Estimates, from a fitted model

For each compound: ML-estimated high-frequency dielectric constant; ML-estimated coefficient of linear thermal expansion [10⁻⁶/K]
BaCu₂F₆: 2.4 16.3
CaNdGaO₄: 3.9 10.1
GeSb₂S₆: 8 15.0
CoGeF₆: 2.1 20.4
Zn₂N₆: 3.4 22.6
SrPrGaO₄: 4.1 11.2
Cr₂Fe₀.₉₁Cu₀.₀₉S₄: 12 10.3
BeVTeO₄: 4.2 11.1
CrAgTe₂: 14 11.4
RbGaSe2: 4.5 23.5
CdPbN₂: 10 4.4
MgBi₂S₄: 9 13.5
Ba0.4TiPb0.6O3 (P4mm): 5.8 8.5
Hg₀.₉Mn₀.₁O: 5.8 13.5
Al0.64In0.13Ga0.184Mn0.046N: 4.6 4.3
Rb₃EuBr₆: 2.7 29.2
Rb₃Te₂Br₇: 3.7 41.5
CdTe0.96S0.04 (F-43m): 7.1 4.9
MgNiAs3F19: 1.9 23.2
FeC₂N₂Cl₄: 3.1 21.8
Nb₀.₉₄Ta₀.₀₆Mg₁.₁₇Te₃: 13 14.0
AlIn4As5: 11 5.3
In₀.₈₃₄Ga₁.₂₅₁S₃: 5.3 9.0
YbCeSc₂O₆: 4.1 8.5
LaMg3P3: 9 11.2
Al₀.₄₄Ga₀.₅₆N: 4.6 3.9
Sr2FeBiS5: 7.2 12.6
SbP: 24 10.1
Sr₃Mo₂N₅.₉₅O₀.₀₅: 6.1 11.2
Tb3Y3B4Pd2O17: 3.9 6.9
BaMg₂NiO₄: 3.6 12.3
Al₀.₆₄In₀.₁₃B₀.₂₃N₀.₉₉As₀.₀₁: 4.5 4.6